These calculated values have been blurred a little, so none is exact

Compound; Symmetry; System; Functional; Remark; E_bind (positive if bound) for (S_O-Ta_Hf)²⁻ from S_O⁻ + Ta_Hf⁻ [eV]
monoclinic HfO2; P21/c; S on O's site next to Ta on Hf's site; approximate HSE06; "some electrons of S_O–Ta_Hf(-2) may be the host's own; a level of S_O–Ta_Hf may be missing"; -0.06